Learned estimates of DFT results for possibly hypothetical materials (not simulated directly):

With ML-HSE06, we obtain for Ni on Mg's site in BaMg3(CO3)4 in R32 (remark: further charges may be stable) an acceptor level (0/-) above Ev of 4.91 eV.
With ML-HSE06, we obtain for arsenic-site carbon (C_As) in As3Be2PSi2 in C2, #5 (remark: further charges may be stable) an acceptor level (0/-) above Ev of 0.05 eV.
With ML-DD-RSH-CAM, we obtain for phosphorus-site carbon (C_P) in GaPSiSr2 in P2_1/m, #11 (remark: further charges may be stable) an acceptor level (0/-) above Ev of 0.25 eV.
With ML-HSE06, we obtain for arsenic-site silicon (Si_As) in AsBiIr2Ti2 in Pm, #6 (remark: further charges may be stable) an acceptor level (0/-) above Ev of 0.01 eV.
Calculations on N on As's site in CuGa3As2Te2 in P-4m2 with ML-DD-RSH-CAM (remark: further charges may be stable) yield an acceptor level (0/-) above Ev of 0.73 eV.
With ML-HSE06, we obtain for boron-site yttrium (Y_B) in B2O7Sn2 in C2/m, #12 (remark: further charges may be stable) an acceptor level (0/-) above Ev of 4.29 eV.
With ML-HSE06, we obtain for tantalum-site iron (Fe_Ta) in Li4NbO12Ta3 in R3, #146 (remark: further charges may be stable) an acceptor level (0/-) above Ev of 1.45 eV.
With ML-HSE06, we obtain for H on N's site in C4H3N3O4Zn in Pca21 (remark: further charges may be stable) an acceptor level (0/-) above Ev of 3.88 eV.
Calculations on lanthanum-site europium (Eu_La) in BiCu2LaO2Se2 in P4mm, #99 with ML-r²SCAN with HSE06 band edges (remark: further charges may be stable) yield an acceptor level (0/-) above Ev of 0.48 eV.
With ML-r²SCAN with HSE06 band edges, we obtain for magnesium-site manganese (Mn_Mg) in ordered Mg0.75Zn0.25O in P4/mmm, #123 (remark: further charges may be stable) an acceptor level (0/-) above Ev of 4.83 eV.
Calculations on interstitial phosphorus (P_i) in KP3Zn4 in Cmcm, #63 with ML-r²SCAN with HSE06 band edges (remark: further charges may be stable) yield an acceptor level (0/-) above Ev of 0.55 eV.
Calculations on antimony-site tin (Sn_Sb) in CdClS2Sb in Pnma, #62 with ML-DD-RSH-CAM (remark: further charges may be stable) yield an acceptor level (0/-) above Ev of 0.84 eV.
With ML-r²SCAN+rVV10 with HSE06 band edges, we obtain for cadmium-site zinc (Zn_Cd) in cadmium(II) sulfide in P6_3mc, #186 (remark: further charges may be stable) an acceptor level (0/-) above Ev of 2.84 eV.
Calculations on mercury-site lithium (Li_Hg) in HgMg2Se4Zn in I-42m, #121 with ML-r²SCAN+rVV10 with HSE06 band edges (remark: further charges may be stable) yield an acceptor level (0/-) above Ev of 0.38 eV.
Calculations on oxygen-site nitrogen (N_O) in Ga4O8Ti in C2/m, #12 with ML-HSE06 (remark: further charges may be stable) yield an acceptor level (0/-) above Ev of 1.57 eV.
Calculations on a phosphorus vacancy defect (Vac_P) in AsMgPSn in I2_12_12_1, #24 with ML-DD-RSH-CAM (remark: further charges may be stable) yield an acceptor level (0/-) above Ev of 1.09 eV.
With ML-r²SCAN+rVV10 with HSE06 band edges, we obtain for iron-site chromium (Cr_Fe) in Br3Fe2InTe3 in P1, #1 (remark: further charges may be stable) an acceptor level (0/-) above Ev of 1.21 eV.
With ML-DD-RSH-CAM, we obtain for sulfur-site bromine (Br_S) in BaPt2S3 in P4_12_12, #92 (remark: further charges may be stable) an acceptor level (0/-) above Ev of 2.11 eV.
With ML-r²SCAN with HSE06 band edges, we obtain for Li on Ca's site in Sr4CaO5 in I4/m (remark: further charges may be stable) an acceptor level (0/-) above Ev of 0.87 eV.
Calculations on N on O's site in BaMgO2 in Cmcm with ML-r²SCAN with HSE06 band edges (remark: further charges may be stable) yield an acceptor level (0/-) above Ev of 2.59 eV.
With ML-HSE06, we obtain for N on S's site in ScInS3 in Cmc21 (remark: further charges may be stable) an acceptor level (0/-) above Ev of 0.31 eV.
With ML-HSE06, we obtain for tin-site indium (In_Sn) in Ba2Sn in Pnma, #62 (remark: further charges may be stable) an acceptor level (0/-) above Ev of 0.25 eV.
Calculations on interstitial nitrogen (N_i) in ordered In0.25Ga0.75N in Cm, #8 with ML-r²SCAN with HSE06 band edges (remark: further charges may be stable) yield an acceptor level (0/-) above Ev of 2.03 eV.
Calculations on a bismuth vacancy defect (Va_Bi) in bismuth orthovanadate in C2/c, #15 with ML-HSE06 (remark: further charges may be stable) yield an acceptor level (0/-) above Ev of 0.94 eV.
With ML-r²SCAN+rVV10 with HSE06 band edges, we obtain for antisite silver on the magnesium sublattice (Ag_Mg) in Ag2GeMgTe4 in I-42m, #121 (remark: further charges may be stable) an acceptor level (0/-) above Ev of 0.06 eV.
With ML-r²SCAN with HSE06 band edges, we obtain for tin-site rhodium (Rh_Sn) in Ag2MgS4Sn in I-4, #82 (remark: further charges may be stable) an acceptor level (0/-) above Ev of 1.36 eV.
With ML-HSE06, we obtain for a tellurium vacancy defect (Vac_Te) in CuFSrTe in P4/nmm, #129 (remark: further charges may be stable) an acceptor level (0/-) above Ev of 1.88 eV.
Calculations on Ga on Sn's site in Mg2SnSiP4 in I-4 with ML-HSE06 (remark: further charges may be stable) yield an acceptor level (0/-) above Ev of 0.20 eV.
Calculations on a samarium-for-platinum substitution in Pt₅Hf₄GeS₂₀ in C2/m, #12 with ML-DD-RSH-CAM (remark: further charges may be stable; 4f levels left out) yield an acceptor level (0/-) above Ev of 0.29 eV.
With ML-r2SCAN, we obtain for F vacancy in Y2TiBi4F22 in P-1 (remark: further charges may be stable) an acceptor level (0/-) above Ev of 4.95 eV.
Calculations on Se on Be's site in Be3SSe2 in Cc with ML-HSE06 (remark: further charges may be stable) yield an acceptor level (0/-) above Ev of 2.30 eV.